Machine-learning estimates for known or invented materials (not simulated directly).

We ran ML-r²SCAN on Pa₇V₈Si₈SbO₅₆ (#25) (at T = 300 K) and found that its frequency at 90% cumulative lattice thermal conductivity is 282 cm⁻¹.
When Y₂RuSb (#38) is calculated with ML-r²SCAN, the solar absorptivity of the opaque material is 45.5 %.
When MnYCrO4 (Imma) is calculated with ML-r²SCAN+U, the bulk modulus B is 155 GPa.
When Ba₃In₄Ge₄ (#12) is calculated with ML-r²SCAN, the average volume per atom is 29.6 Å³ per atom.
We ran ML-r²SCAN on Ca2ScTaN4 (P2/m) and found that its predicted volumetric deformation potential of the energy gap is 1.72 eV.
When ErBiO₃ (#161) is calculated with ML-r²SCAN, the D_calc is 9.09 g cm⁻³.
When C₄H₁₂F₃FeB₂O₄Te (#2) is calculated with ML-r²SCAN+rVV10, the elastic tensor component C11 is 36 GPa.
We ran ML-r²SCAN+rVV10 on amorphous germanium aluminum silicon oxide (Al/(Ge+Al+Si) = 0.35, Si/(Ge+Al+Si) = 0.15) (remark: a learned potential made the glass) and found that its average coordination number of the cations is 4.23.